Output of a DFT surrogate for possibly hypothetical materials (not calculations):

We ran ML-r²SCAN on Ta2AgB3 [No. 164] and found that its incompressibility is 219 GPa.

We ran ML-r2SCAN+U+rVV10 on FeRh4O8 [No. 12] and found that its incompressibility is 150 GPa.

We ran ML-r²SCAN on Ca2Al7Zn2Cu3Ni2Pd8 [No. 99] and found that its incompressibility is 117 GPa.

We ran ML-r2SCAN+rVV10 on RhSb2Te5 [R-3m] and found that its incompressibility is 40.5 GPa.